Approximate values: calculated results with some random noise added.

The approximate r2SCAN prediction for the upper bound on the migration barrier (in all three dimensions) of interstitial hafnium diffusion in InGaZnO4 (IGZO) (P2/m, ordered crystalline, +4 charge state) (remark: In r2SCAN a form with the displaced host atom further from the guest, or the host further rearranged, lies up to 0.9 eV below the lowest compact form) is about 2.29 eV.
The approximate r2SCAN number for the upper bound on the migration barrier (within the (2 0 -1) plane) of N migration by the interstitial mechanism in Al2O3 (C2/m, θ-phase, charge -1) is 2.70 eV.
The approximate r2SCAN result for the upper bound on the migration barrier (in all three dimensions) of Nb migration by the vacancy mechanism in SnO2 (P42/mnm, rutile, on Sn's site, paired with a vacancy of Sn, charge -3) is about 5.14 eV.
The approximate r2SCAN prediction for the upper bound on the migration barrier (within the (1 0 -1) plane) of Zr migration by the interstitial mechanism in InGaZnO4 (P2/m, ordered crystalline, charge +4) (remark: In r2SCAN a form with the displaced host atom further from the guest, or the host further rearranged, lies up to 0.9 eV below the lowest compact form) is about 2.45 eV.
Modelling vacancy-mediated sulfur diffusion on the arsenic sublattice in ordered In0.5Ga0.5As (P-4m2, ordered zinc-blende, +2 charge state) (remark: The search reached its limit of time before it had tried every likely hop, so a lower path is likelier than usual; The guest and the vacancy have formal charges of one sign, so they may repel, and be kept together only by the definition) with approximate r2SCAN, one finds that the upper bound on the migration barrier (within the (0 0 1) plane) is 3.01 eV.
Property: upper bound on the migration barrier (in all three dimensions); system: interstitial phosphorus diffusion in Si2N2O (disilicon dinitride oxide) (Cmc21, orthorhombic, -1 charge state); approximate r2SCAN value: about 3.68 eV.
The short answer is that the approximate r2SCAN upper bound on the migration barrier (in all three dimensions) for C migration by the interstitial mechanism in HfO2 (P21/c, monoclinic, charge +4) is about 2.96 eV.
